Rough figures, taken from calculations and perturbed at random

Task: estimate the approximate HSE06 result for a Si_{Hf}-Sr_{Hf} pair in monoclinic hafnium oxide (remark: the host may rearrange around Si_Hf–Sr_Hf(0)).
Answer: ε(0/2-) − Ev 1.39 eV

Q: What does approximate r2SCAN give for In_{i} migration in alumina (C2/m) (θ-phase, charge state +1)?
A: The migration energy along [0 1 0] is 0.58 eV.

Q: What does approximate HSE06 give for vacancy-mediated N diffusion on the O sublattice in hafnium silicate (I41/amd) (zircon-type, charge state -1) (remark: At the highest saddle the closed shell isn't the lowest electronic state)?
A: The migration energy along [0 1 0] is 3.73 eV.

Task: estimate the approximate HSE06 result for a V_{Zn}-V_{Zn} pair in zinc telluride (remark: the host may rearrange around v_Zn–v_Zn(0); v_Zn–v_Zn can rearrange into a lower defect).
Answer: Ec − ε(0/2-) 1.82 eV